Surrogate-model predictions

| Crystal | Theory | Remark | Work of separation per unit area [J/m²] |
|---|---|---|---|
| film of Ti₂AlN (10-10) [P6₃/mmc] on Zr (10-10) [P6₃/mmc] | surrogate r2SCAN+rVV10 | - | 2.83 |
| film of NiGe (011) [Pnma] on TmOI (001) [P4/nmm] | surrogate r2SCAN+rVV10 | this method failed a lab check: work of separation | 0.35 |
| Fm-3m HoTe(100) on Im-3m Mo(110) | surrogate r2SCAN+rVV10 | - | 2.35 |
| Pm-3m TbMg(110) on P6/mmm TaB2(10-11) | surrogate r2SCAN+rVV10 | - | 2.71 |
| film of YSi₂ (001) [I4₁/amd] on IrO₂ (101) [P4₂/mnm] | surrogate r2SCAN+rVV10 | - | 3.93 |
| Im-3m Na(110) on Fd-3m MgRh2O4(100) | surrogate r2SCAN+rVV10 | this method failed a lab check: work of separation | 3.13 |
| Pm-3m Cu3Au(111) on P6/mmm HfB2(0001) | surrogate r2SCAN+rVV10 | - | 4.33 |
| film of Mo₂N (001) [I4₁/amd] on InI (010) [Cmcm] | surrogate r2SCAN+rVV10 | this method failed a lab check: work of separation | 1.1 |
| Fddd TiSi2(001) on P63/mmc Na3Sb(0001) | surrogate r2SCAN+rVV10 | this method failed a lab check: work of separation | 0.61 |
| film of V₃Sn (100) [Pm-3n] on KLaO₂ (10-14) [R-3m] | surrogate r2SCAN+rVV10 | this method failed a lab check: work of separation | 1.38 |
| R-3m NaInSe2(10-14) on Pnma SrHfO3(010) | surrogate r2SCAN+rVV10 | - | 1.12 |
| film of Ag (111) [Fm-3m] on Tm₂O₂S (0001) [P-3m1] | surrogate r2SCAN+rVV10 | this method failed a lab check: work of separation | 0.91 |
| film of VN (100) [Fm-3m] on Cu₂ZnGeSe₄ (001) [I-42m] | surrogate r2SCAN+rVV10 | this method failed a lab check: work of separation | 0.86 |
| Fm-3m AcH2(111) on I4/mmm Ba2ZrS4(001) | surrogate r2SCAN+rVV10 | this method failed a lab check: work of separation | 0.87 |
| film of Ti₃Ge (101) [I-4] on HfRu (110) [Pm-3m] | surrogate r2SCAN+rVV10 | - | 3.73 |
| film of Mg₃Nb₆O₁₁ (10-10) [P-3m1] on InGaN₂ (100) [Pmc2₁] [wurtzite (11-20)] | surrogate r2SCAN+rVV10 | - | 1.79 |